Surrogate-model predictions

[ML-estimated HSE06] monoclinic HfO2 in P21/c, first-neighbour pair formed by a single Mn atom replacing Hf and the Y_Hf substitutional defect: binding energy (positive if they attract) (between neutral defects) = 1.02 eV